Estimates for ideal, clean interfaces

crystal	theory	remark	result
orthorhombic KNbO3(100) deposited on monoclinic NdS2(010)	surrogate r²SCAN+rVV10	-	work of interfacial separation 0.9 J/m2
hexagonal NbGe2(10-10) deposited on cubic BeTe(110)	surrogate r²SCAN+rVV10	this method failed a lab check: work of separation	work of interfacial separation 1.2 J/m2
P-4m2 HgCdTe2(112) [zincblende (110)] on F-43m GaN(110)	surrogate r²SCAN+rVV10	-	work of interfacial separation 0.8 J/m2
cubic YH2(110) deposited on cubic CsF(110)	surrogate r²SCAN+rVV10	this method failed a lab check: work of separation	work of interfacial separation 1 J/m2
orthorhombic Hf3AlN(021) deposited on cubic Ag(110)	surrogate r²SCAN+rVV10	-	work of interfacial separation 2.7 J/m2
Zn(0001) on SrVO3(110) (cubic perovskite structure)	surrogate r²SCAN+rVV10	this method has passed no lab check, and failed one on pairs that react	work of separation (WoS) 0.7 J/m2
F-43m AlSb(110) on Cc Cu2GeS3(010)	surrogate r²SCAN+rVV10	-	work of interfacial separation 0.9 J/m2
monoclinic TaAs2(20-1) deposited on hexagonal Os(10-11)	surrogate r²SCAN+rVV10	-	work of interfacial separation 3.7 J/m2
hexagonal Ti5Si3(10-10) deposited on cubic Rh(100)	surrogate r²SCAN+rVV10	-	work of interfacial separation 5.7 J/m2
Im-3m Ta(110) on P6/mmm LaGa2(0001)	surrogate r²SCAN+rVV10	-	work of interfacial separation 3.6 J/m2
P4/mbm YB4(110) on Pm-3m YPt3(100)	surrogate r²SCAN+rVV10	-	work of interfacial separation 4.1 J/m2
tetragonal In(001) deposited on orthorhombic AlInN2(010) [wurtzite (10-10)]	surrogate r²SCAN+rVV10	this method failed a lab check: work of separation	work of interfacial separation 1.6 J/m2
Ni(001)/Ni2B(101) (CuAl2 type)	surrogate r²SCAN+rVV10	this method has passed no lab check, and failed one on pairs that react	work of separation (WoS) 4.7 J/m2
cubic ScPd3(100) deposited on hexagonal WC(10-10)	surrogate r²SCAN+rVV10	-	work of interfacial separation 4.6 J/m2
tetragonal CaO2(001) deposited on tetragonal CdZnTe2(001) [zincblende (100)]	surrogate r²SCAN+rVV10	-	work of interfacial separation 0.4 J/m2
cubic Cu3Au(111) deposited on trigonal Ti3O(10-10)	surrogate r²SCAN+rVV10	-	work of interfacial separation 3.1 J/m2